Q: What does ML-r2SCAN and r2SCAN+rVV10 give for Ca3Al2As4 (Pnnm)?
A: The electronic part of the relative permittivity (εel) is 8.6.

Task: estimate the ML-hybrid DFT (HSE06) result for Lu₄Sc₄GaY₇O₂₄ (I4₁/a, tetragonal).
Answer: electronic part of the relative permittivity (εel) 3.86